Values estimated by a neural network for possibly hypothetical materials (not simulated directly)

ML-r²SCAN+rVV10 with HSE06 band edges run on P6₄22 TaSi₂ (10-10)/F-43m SiGe (110) (remark: this method failed a lab check) finished: n-type SBH = 0.86 eV
ML-r²SCAN run on Ca₃PbS₄ [P2₁/m, no. 11], (100) facet finished: r²SCAN adsorption energy of CO = -0.30 eV
ML-r²SCAN+rVV10 run on Ta-ended ε-Fe2N-type Ta₂N (0001) covered by Pt₃Sn (111) (remark: this method failed a lab check) finished: interfacial work of separation = 5.09 J m-2
ML-r²SCAN run on stack with a mixed oxide of indium (50%) and tantalum (50%) between amorphous SiO₂ and amorphous HfO₂ (remark: a learned potential made the glass; this method failed a lab check; the HfO2 is largely crystalline) finished: threshold-voltage change (ΔV_TH) = -0.124 V
ML-r²SCAN+rVV10 with HSE06 band edges run on Ag₂CdSnSeS₃ [Cm, no. 8], B interstitial defect (Bᵢ), in the growth that favours it most (remark: further charges may be stable) finished: formation energy (E_F = E_g/2) = 2.67 eV
ML-HSE run on Zr₆Tl₂PtSe₈ [C2/m, no. 12] finished: estimated band gap = 0.00 eV
ML-r²SCAN run on BaAgGe4 [Cmcm] finished: room-temperature resistivity = 56 micro-ohm cm
ML-r²SCAN+rVV10 run on glassy 78.6Ta₂O₅–12.5SiO₂–8.9HfO₂ (mol%) (remark: a learned potential made the glass) finished: E = 91 GPa
ML-r²SCAN run on Na4Ag2SbP [Amm2], (102) surface finished: surface energy σ = 0.43 J m-2
ML-r²SCAN run on InHf₂TaO₈ [R3, no. 146] finished: electronic dielectric constant = 4.65
ML-r²SCAN run on HfOs on ZnO(10-10) finished: interface energy = -1.11 J m-2
ML-r²SCAN+rVV10 run on Pb(001) on Al2SiO5(101) (andalusite structure) (remark: this method failed a lab check) finished: interfacial work of separation = 0.34 J m-2
ML-r²SCAN run on Cr₄InSi₂Au [P-6m2, no. 187] finished: Drude plasma frequency = 2.30 eV
ML-r²SCAN+U+rVV10 run on BaCrGe2F8 [P-1] (remark: without LO-TO splitting) finished: ω_max(Γ) = 538 cm^-1
ML-r²SCAN run on melt-quenched amorphous Ni₆₇Ti₂₀Mo₁₃ (remark: a learned potential made the glass) finished: density = 8.30 g/cm3
ML-r²SCAN+rVV10 run on bilayer of CrPS₃ (remark: this method failed a lab check) finished: work of adhesion = 0.270 J m-2
ML-r²SCAN run on ZnIn(AsO₄)F₂ [Pna2₁, no. 33] finished: estimated band gap = 2.91 eV
ML-r²SCAN run on Ti₂MoCo₆Ni₃ [R3m, no. 160] finished: modulus of rigidity (G) = 92 GPa
ML-r²SCAN+rVV10 run on P-62m Pd₂Si (11-21)/Fm-3m TaN (100) junction (remark: this method failed a lab check) finished: interfacial work of separation = 2.24 J m-2
ML-r²SCAN run on K₂TlGa₃F₁₂ [R-3m, no. 166] finished: CBM effective mass = 1.36 m_e
ML-r²SCAN+rVV10 run on glassy 33.3In₂O₃–33.3SnO₂–33.3ZrO₂ (mol%) (remark: a learned potential made the glass) finished: density = 6.40 g/cm3
ML-RPBE run on Y3Co2Ni4Ge [Imm2], (130) surface finished: ΔE_ads(CO) at the RPBE level = -2.01 eV
ML-r²SCAN run on Np4MnCd2CuO16 [P-1] finished: ΔH_f = -2.48 eV atom⁻¹
ML-r²SCAN+rVV10 run on K3AcBi2S6 [P3] finished: CBM effective mass = 0.74 m_e
ML-r²SCAN run on La₄Si₃ [I-43d, no. 220] finished: bulk modulus = 54 GPa
ML-r²SCAN with hybrid band edges run on amorphous Ti0.8Y0.2O1.9 on In2AsP (remark: a learned potential made the glass; this method failed a lab check) finished: barrier height for electrons going from In₂AsP to Ti₀.₈Y₀.₂O₁.₉ = 1.76 eV
ML-r²SCAN+rVV10 run on bilayer MnLu2Te4 (remark: this method failed a lab check) finished: work of adhesion = 0.292 J m-2
ML-r²SCAN run on Sr₃CdO₄ [I4/mmm, no. 139] finished: high-frequency dielectric constant ε_∞ (r2SCAN) = 4.00
ML-r²SCANh run on RbBa₃BiO₆ [R-3c, no. 167] finished: electronic dielectric constant = 3.70
ML-HSE run on CsVSe₂ [R-3m, no. 166] finished: estimated band gap = 1.18 eV
ML-r²SCAN run on V₂PdRuO₈ [I4₁md, no. 109], (100) facet finished: surface energy σ = 0.68 J m-2
ML-r²SCAN run on Sb6Te2Se [P-62m], (21-30) surface finished: work function Φ = 4.30 eV